{"formula": "LiCd4Sr2InO8", "sg": "I4/mmm, #139", "xc": "ML-HSE06", "estimated bandgap [eV]": 1.36}
{"formula": "hexagonal zinc oxide (10-10) on tetragonal zinc thiogallate (100)", "xc": "ML-r²SCAN+rVV10", "remark": "this method failed a lab check", "separation work [J m-2]": 0.52}
{"formula": "Fe0.8B0.13Hf0.07 glass", "xc": "ML-r2SCAN", "remark": "a learned potential made the glass", "mass density (ρ) [g/cm^3]": 8.32}
{"formula": "Hf6RhTe2", "sg": "P-62m", "case": "(21-30) surface", "xc": "ML-r2SCAN", "surface energy per unit area [J m-2]": 1.49}
{"formula": "barium magnesium hafnium selenide Ba2MgHfSe5", "sg": "Cmc21, #36", "xc": "ML-r²SCAN+rVV10", "electron band mass [m_0]": 0.51}
{"formula": "CrGe2F11", "sg": "Iba2", "xc": "ML-r²SCAN+U", "hole effective mass m_h* [m_0]": 33}
{"formula": "silver barium fluoride AgBaF6", "sg": "P42/mcm, #132", "xc": "ML-r²SCAN+U", "hole effective mass m_h* [m_0]": 5.7}
{"formula": "portlandite Ca(OH)2", "xc": "ML-r²SCAN and r²SCAN+rVV10", "ε_s": 7.6}